Surrogate-model predictions

[ML-estimated r2SCAN+rVV10] R3̄m PdCoO₂(011̄5)/Pnma TaVO₅(101) stack (remark: this method failed a lab check: work of separation): work of separation = 1.37 J/m²
[ML-estimated r2SCAN+rVV10] P4/mmm FeNi(101)/Fd3̄m HfMo₂(110) stack: work of separation = 4.2 J/m²